Estimates, from a fitted model

Columns: ML-estimated maximum zone-centre phonon frequency [cm⁻¹]; ML-estimated melting temperature [K]; ML-estimated bulk modulus K [GPa]; ML-estimated modulus of elasticity [GPa]
Li2SnO2 670 1066 33.0 65
KSn2As2 220 966 35.9 48.8
LaC3N5 [P212121, #19] 2200 1138 64 71
FeH4ClO4 3300 550 30.0 41.6
K0.98Ca0.1FeMn0.02Zn0.01S1.9 410 1169 29.3 33.0
CsAuC2N2 2300 586 13.7 18.1
CdHg3Cl5 300 563 21.2 22.6
NaBSi2O6 1300 1396 83 133
ErCrClO3 760 1714 78 100
Al0.73Ga3.27Bi2O9 870 1449 108 144
HgAg2C4Sb4 1000 854 42.1 49.9
Rb2Zn2O3 630 1268 59 64
Nb3.41Si0.59 350 2165 183 221
Rb2As3O8 970 1053 52 73
LiLaP2O7 1200 1409 74 95
BaHo2Mg3Bi6S16 330 1305 50.1 67
RbSc(SO4)2 1200 1223 28.0 55
SrNd2Gd2O7 620 2324 125 157
Cl5As 470 248 7.6 11.5
ZnBi2S4 [C2/m, #12] 330 1038 37.2 49.4
Rb2Tl(IO3)5 810 713 25.2 34.1
TbV0.2Nb0.8O4 850 1964 159 159
CuCo0.95Mg0.05O2.058 690 1738 190 179
Cs3Ba3V3Mg2O13 900 1529 56 74